# Learned estimates of DFT results for possibly hypothetical materials

Task: estimate the ML-hybrid DFT (HSE06) result for Bi3O7V [R3m].
Answer: estimated direct gap Eg,dir with spin-orbit coupling included 3.50 eV

Q: What does ML-r2SCAN+rVV10 give for Ni3Mn3Rb2Cs2Se8 [Fmmm]?
A: The vibrational Helmholtz free energy at 50 K is 23.3 meV atom⁻¹.

Q: What does ML-hybrid DFT (HSE06) give for In3LuO6 [C2/m]?
A: The estimated direct gap Eg,dir with spin-orbit coupling included is 3.17 eV.

Q: What does ML-DFT (r2SCAN) give for Zn5Hf [C2]?
A: The DFT+SOC formation energy is -0.16 eV/atom.

Task: estimate the ML-DFT (r2SCAN) result for Ta3NiRa4O12 [Im-3m].
Answer: imaginary part of the dielectric constant due to interband transitions at 1.25 eV 0.455

Q: What does ML-DFT (r2SCAN) give for Be2LiKAs2 [P4/nmm]?
A: The elastic modulus is 74 GPa.

Q: What does ML-DFT (r2SCAN) give for the neutral C vacancy (VC) in Ga4Nb9Zr4C4 [P21]?
A: The vacancy-induced change in total magnetic moment is 0.000 μB.

Task: estimate the ML-DFT (r2SCAN) result for Cs2Ge(OH)6 [R-3].
Answer: energy distance from the lowest conduction band to the next 2.48 eV

Task: estimate the ML-r2SCAN+rVV10 and r2SCAN result for Al2Ag2Se3S [C2].
Answer: highest piezoelectric d constant for shear deformation 15.6 pC/N

Q: What does ML-DFT (r2SCAN) give for ScFe2Sn3 [I4/mmm]?
A: The bulk modulus (K) is 80 GPa.

Task: estimate the ML-DFT (r2SCAN) result for ZnGdCsS2O [Cm].
Answer: electron density-of-states effective mass 2.09 m0

Q: What does ML-r2SCAN+rVV10 give for P41212 TeO2(101) on Fm-3m Pd(111)?
A: The closest atomic contact across the interface is 2.10 Å.